Surrogate-model predictions

formula, space group, case, functional, remark, result
C-type yttria, -, As-for-Y substitution adjacent to Cu at an interstitial site, ML-predicted HSE06, -, binding energy E_b (isolated defects minus complex) for As(Y)[-2] + Cuᵢ[-1] → (As(Y)–Cuᵢ)[-3] 1.64 eV
3C-SiC, F-43m, "Sr on Si's site next to interstitial vanadium (V, which isn't a vacancy)", estimated HSE06, -, binding energy E_b (isolated defects minus complex) for Sr(Si)[-1] + vanadiumᵢ[+1] → (Sr(Si)–vanadiumᵢ)[0] 2.77 eV
aluminum arsenide (AlAs), F4̄3m, "vacancy-mediated P diffusion on the As sublattice, zinc-blende, +3 charge state", surrogate r2SCAN, -, migration barrier 2.11 eV
α-quartz silicon dioxide, P3₂21, C-for-O substitution adjacent to Li at an interstitial site, ML-estimated HSE06, -, binding energy E_b (isolated defects minus complex) for C(O)[+2] + Liᵢ[+1] → (C(O)–Liᵢ)[+3] -1.64 eV
c-silicon, -, Be at an interstitial site adjacent to Cu at an interstitial site, surrogate HSE06, -, "binding energy E_b (isolated defects minus complex) for n-type limit, E_F = E_c 0.65 eV"
baddeleyite-type hafnia, -, P-for-Hf substitution adjacent to a Ta-for-Hf substitution, ML-estimated HSE06, shallow levels aren't counted, (0/+2) defect level above the top of the valence band 3.91 eV
hafnium orthosilicate (HfSiO₄), I4₁/amd, La-for-Hf substitution adjacent to a Zn-for-Hf substitution, estimated HSE06, shallow levels aren't counted, (0/+1) defect level above the top of the valence band 0.3 eV
carbon (C), Fd3̄m, As substitutional adjacent to a Cl substitutional, estimated HSE06, -, binding energy E_b (isolated defects minus complex) for As(C)[+1] + Cl(C)[-1] → (As(C)–Cl(C))[0] 3.05 eV
monoclinic gallium(III) oxide, -, F-for-O substitution adjacent to a Ga interstitial, estimated HSE06, shallow levels aren't counted, (+2/+4) defect level above the top of the valence band 3.04 eV
anatase titania, I4₁/amd, K-for-Ti substitution adjacent to a P-for-Ti substitution, estimated HSE06, shallow levels aren't counted, (-2/0) defect level below the bottom of the conduction band 1.89 eV
rutile SnO2, P42/mnm, Mg on Sn's site next to Zn on Sn's site, estimated HSE06, -, binding energy E_b (isolated defects minus complex) for neutral pair from neutral constituents 1.54 eV
CdTe, F-43m, "N migration by the interstitial mechanism, zinc-blende, charge 0", ML-r2SCAN, -, migration barrier 0.81 eV
corundum (aluminum oxide), -, Ga-for-Al substitution adjacent to a P-for-O substitution, ML-predicted HSE06, -, binding energy E_b (isolated defects minus complex) for Ga(Al)[0] + P(O)[-1] → (Ga(Al)–P(O))[-1] 0.56 eV
cubic indium(III) oxide, -, Y-for-In substitution adjacent to H at an interstitial site, ML-estimated HSE06, -, binding energy E_b (isolated defects minus complex) for Fermi level at the host's own trapped hole's level 0.1 eV
hexagonal lanthana, -, B-for-La substitution adjacent to a Sr-for-La substitution, ML-estimated HSE06, -, binding energy E_b (isolated defects minus complex) for B(La)[0] + Sr(La)[-1] → (B(La)–Sr(La))[-1] 0.21 eV
hexagonal gallium(III) nitride, -, Ta-for-Ga substitution adjacent to an Y-for-Ga substitution, ML-estimated HSE06, shallow levels aren't counted, (+1/+2) defect level above the top of the valence band 2.48 eV
wurtzite AlN, P63mc, Ga on N's site next to Li on Al's site, ML-estimated HSE06, -, binding energy E_b (isolated defects minus complex) for Ga(N)[+1] + Li(Al)[-1] → (Ga(N)–Li(Al))[0] 3.68 eV
germanium-I, -, Si substitutional adjacent to Mn at an interstitial site, ML-HSE06, -, binding energy E_b (isolated defects minus complex) for Si(Ge)[0] + Mnᵢ[+1] → (Si(Ge)–Mnᵢ)[+1] 0.13 eV
zinc-blende GaAs, F-43m, Fe on Ga's site next to a vacancy of As, ML-predicted HSE06, shallow levels aren't counted, (0/+2) defect level above the top of the valence band 0.19 eV
BN, F-43m, Ca on B's site next to Si on N's site, ML-HSE06, -, binding energy E_b (isolated defects minus complex) for Ca(B)[-1] + Si(N)[-1] → (Ca(B)–Si(N))[-2] -0.99 eV
baddeleyite (zirconium dioxide), -, P-for-Zr substitution adjacent to Li at an interstitial site, estimated HSE06, shallow levels aren't counted, (0/+2) defect level above the top of the valence band 3.89 eV
ordered Hf₀.₅Zr₀.₅O₂, Pc, "W-for-Hf substitution adjacent to Fe at an interstitial site, alloy in an ordered configuration", estimated HSE06, -, binding energy E_b (isolated defects minus complex) for W(Hf)[0] + Feᵢ[0] → (W(Hf)–Feᵢ)[0] 0.5 eV
tetragonal SrTiO3, I4/mcm, Ba on Sr's site next to La on Sr's site, estimated HSE06, -, "binding energy E_b (isolated defects minus complex) for n-type limit, E_F = E_c -0.22 eV"
ZrSiO4, I41/amd, "S migration by the vacancy mechanism, zircon-type, on O's site, paired with a vacancy of O, charge 0", surrogate HSE06, -, migration barrier 4.17 eV